Predictions of a model fitted to DFT for real and hypothetical materials.

With ML-r²SCAN, we obtain for La2Mg6Co7RuO4 (space group P-3m1) a magnetic energy difference ΔE = E_other − E_FM (lowest-energy other order) of -4 meV per magnetic atom. Calculations on Mn2SiO4 (space group Pnma) with ML-r2SCAN+U yield a magnetic energy difference ΔE = E_other − E_FM (lowest-energy other order) of -22 meV per magnetic atom. With ML-r2SCAN+U, we obtain for Y7Cu16PdO32 (space group P1) a magnetic energy difference ΔE = E_other − E_FM (lowest-energy other order) of -2 meV per magnetic atom. Calculations on RhGd2O5 (space group Cmcm) with ML-PBEsol yield a magnetic energy difference ΔE = E_other − E_FM (lowest-energy other order) of -4 meV per magnetic atom. Calculations on Fe2GaGe (space group P21) with ML-r²SCAN yield a magnetic energy difference ΔE = E_other − E_FM (lowest-energy other order) of 10 meV per magnetic atom. Calculations on KMoOBr4 (space group C2/m) with ML-r²SCAN yield a magnetic energy difference ΔE = E_other − E_FM (lowest-energy other order) of -4 meV per magnetic atom. Calculations on La7Si4Ni7Rh3 (space group P-3m1) with ML-r²SCAN yield a magnetic energy difference ΔE = E_other − E_FM (lowest-energy other order) of 1 meV per magnetic atom. Calculations on CaCrP2O7 (space group P-1) with ML-r2SCAN+U yield a magnetic energy difference ΔE = E_other − E_FM (lowest-energy other order) of -4 meV per magnetic atom.